Approximate values from a learned model for known or invented materials (not calculations):

Compound  Space group  System  Theory  Remark  Result
CoAl4  I4/mmm, no. 139  (001) facet  ML-r²SCAN+rVV10  -  surface energy 1.16 J/m2
Ga0.875Al0.125N/In0.125Al0.5625Ga0.3125N heterojunction on Al0.625Ga0.375N(0001)  -  -  ML-HSE06+SOC  this method failed a lab check  hole barrier from the first layer into the second 0.12 eV
Ti3Ni2Os4  Cmcm, no. 63  -  ML-r²SCAN, quasi-harmonic to first order  -  mean linear thermal expansion at 300 K by r2SCAN 7.1 10⁻⁶/K
γ-Ca2GeO4(100) grown on cubic KCl(100)  -  -  ML-r²SCAN+rVV10  this method failed a lab check  work of separation 0.62 J/m²
CrThS3  Pnma, no. 62  -  ML-r²SCAN+rVV10  -  predicted band gap 0.63 eV
amorphous SiO2/HfO2 with an oxide layer of 75% W and 25% Ba  -  -  ML-r²SCAN  a learned potential made the glass; this method failed a lab check; the HfO2 is largely crystalline  threshold shift -0.631 V
SrLa2Zr2Ti4Rh9  P2/m, no. 10  -  ML-r²SCAN  -  plasma frequency 3.19 eV
glassy SrO–SiO2–Al2O3 (50.5 mol% SrO, 39.6 mol% SiO2, 9.9 mol% Al2O3)  -  -  an ML model of a learned potential  -  density 3.53 g/cm³
SiBAsO6  P2_1, no. 4  -  ML-r²SCAN+rVV10  -  mean electron effective mass 0.75 m_e
cubic NaCl(100)/cubic SiC2N4(111) heterojunction  -  -  ML-r²SCAN+rVV10 with HSE06 band edges  -  valence offset (film less substrate) -1.27 eV
Pt2Zr5N4  P-3m1, no. 164  -  ML-r²SCAN, quasi-harmonic to first order  -  mean linear thermal expansion at 300 K by r2SCAN 8.4 10⁻⁶/K
amorphous Al83Hf17 oxide  -  -  ML-r²SCAN  a learned potential made the glass  static dielectric constant 10.3